Machine-learning estimates for real and hypothetical materials (not calculations):

[ML-r2SCAN] tetragonal BaO2Sc (P4/mmm): bare plasma frequency ω_pl = 3.04 eV
[ML-r2SCAN] rhombohedral Hf15TiO32 (R3m): formation enthalpy = -3.76 eV atom⁻¹
[ML-r2SCAN+rVV10 with HSE06 band edges] α-silicon nitride-structured Si3N4(10−10) covered by AgMg(110): electron barrier height = 3.67 eV
[ML-r2SCAN] orthorhombic Ti6SiC4 (Cmcm), (110) face: WF = 3.63 eV
[ML-r2SCAN] K4ZnPdS4 (Pccm), (121) surface: IP = 3.61 eV
[an ML model of a dielectric-dependent hybrid + spin-orbit coupling] β-Ga2O3/β-(AlxGa1−x)2O3 (x = 0.125) heterostructure, coherently strained to (010)-oriented β-Ga2O3 (remark: this method failed a lab check): band offset CBM(β-Al0.25Ga1.75O3) − CBM(β-Ga2O3) = 0.24 eV
[ML-r2SCAN] monoclinic Ba4Si3Ni16Ge11 (P2_1/m): electrical resistivity at 300 K = 58 μΩ·cm
[ML-r2SCAN] rhombohedral CuVO3 (R-3): orientation-averaged linear expansion coefficient α(300 K) = 13.7 ppm/K
[ML-r2SCAN with HSE06 band edges] monoclinic SrZn15Si16As16P16 (C2), Mg incorporated on the Sr sublattice (Mg_Sr) (remark: further charges may be stable): (+1/0) CTL above the VBM = 0.01 eV
[ML-r2SCAN] tetragonal Pd2SiNi (P4/mmm): elastic shear modulus = 84 GPa
[ML-r2SCAN] SrNiIrCu (R3m): bare plasma frequency ω_pl = 3.37 eV
[ML-r2SCAN] triclinic Ti12CrCo3B2N12 (P1): electrical resistivity at 300 K = 83 μΩ·cm